The following values are all machine-learning estimates of the named functional's results, rather than calculations or measurements. Some random noise has been added.

The ML-estimated r2SCAN prediction for the relaxed separation work of the Ir(111)/Nb2O5(110) (B-type pentoxide structure) boundary decorated with a sheet density of 1.1e15 H atoms per cm² (remark: not checked against measurements) is 0.40 J/m².
ML-estimated r2SCAN predicts the segregation energy (final minus initial energy as the dopant leaves the semiconductor interior for the best interface site) for amorphous Hf2La2O7 on Si(001) with an extra vanadium atom between lattice sites at the interface (remark: an idealized interface; a learned potential made the glass) to be about -0.1 eV.
Note on a dopant-vacancy complex of composition Be2ZnV in Ge: full dissociation energy (cost of separating the cluster into a vacancy and individual dopants, all neutral) with ML-estimated HSE06 is 2.1 eV.
If ML-estimated r2SCAN is used for the Au(001)/CrB-type TaB(101) junction incorporating 1.0e15 atoms/cm² of F (remark: not checked against measurements), the resulting relaxed interfacial work of separation is about 0.3 J/m².
For monolayer WSe2 containing an extra O atom on the monolayer and Ge at a site normally held by W as nearest neighbours, the ML-estimated HSE06 binding energy (cost of moving the two defects far apart, all species neutral) is about 1.3 eV.
For the segregation energy (dopant energy at the best interface site minus that inside the semiconductor) for Be on the Si sublattice at the interface between GdSi2 and Si(110) (remark: an idealized interface), the ML-estimated r2SCAN value is about -1.9 eV.
Here the binding energy (drop in energy from two distant neutral defects to one neutral pair) for silicon with the O_i defect sitting right next to S substituting for Si is given by ML-estimated HSE06 as 0.3 eV.
The ML-estimated HSE06 prediction for the neutral-pair binding energy of N on the Ge sublattice with a single F atom replacing Ge as its nearest neighbour in Ge (Fd-3m) is about 1.9 eV.
The value we adopt for the ML-estimated HSE06 pair binding strength (energy by which the neutral pair lies below its separate neutral constituents) of the nearest-neighbour pair of an adsorbed Pd atom and a single Pd adatom in monolayer WS2 is 1.6 eV.
Checked the ML-estimated HSE06 pairwise binding energy for SiGe containing Re substituting for Si and the Cd-on-Si substitution as nearest neighbours (remark: all defects neutral) and got 0.1 eV.
Within the ML-estimated r2SCAN approximation, the dopant segregation energy (best interface site relative to the semiconductor interior, negative if the interface is preferred) for a single Bi atom replacing Ge at the interface of Ge(110) with an overlayer of YSi (remark: an idealized interface) takes the value about -1.41 eV.
If you need the relaxed interfacial work of separation for the Cr(110)-on-Ta2C(01-12) (anti-CdI2 structure) interface carrying H at a dose of 7.4e14 cm^-2 (remark: this method has passed no lab check, and failed one on pairs that react), ML-estimated r2SCAN+rVV10 gives about 3.2 J/m².
What does ML-estimated r2SCAN+rVV10 give for the relaxed separation work (lower of the values for leaving the impurity on the film or on the substrate) of a layer of Rh(111) on a substrate of Ti-ended Ti3SiC2(0001) (312 MAX structure) with Al at 14.1 atoms per nm² sandwiched between them (remark: this method has passed no lab check, and failed one on pairs that react)? 4.52 J/m².
For reference, the ML-estimated r2SCAN minimum segregation energy (interface minus semiconductor interior, at the most favourable site) for the Be_Si substitutional defect at the interface that SiGe(001) forms with amorphous La0.9Ga0.1O1.5 (remark: an idealized interface; a learned potential made the glass) is -0.4 eV.
The ML-estimated HSE06 value of the interstitial trapping energy (energy before capture minus energy after, neutral charge states throughout) for the Ni interstitial attached to a complex of one vacancy and one Sb on adjoining lattice sites in Ge (Fd-3m) is 2.8 eV.
The defect-pair binding energy for substitutional Ta on the La site with the C_i defect as its nearest neighbour in La2O3 (P-3m1) (remark: all defects neutral), according to ML-estimated HSE06, is 4.6 eV.
For the defect-pair binding energy for substitutional Mo and Ni occupying one Si site side by side in Si (Fd-3m) (remark: all defects neutral), the ML-estimated HSE06 value is about 0.9 eV.
The ML-estimated r2SCAN data give the bulk-to-interface transfer energy (dopant energy at the best interface site minus that in the semiconductor) for the Cl_i defect at the Lu (hcp)/Si(110) interface (remark: an idealized interface) as -4.7 eV.
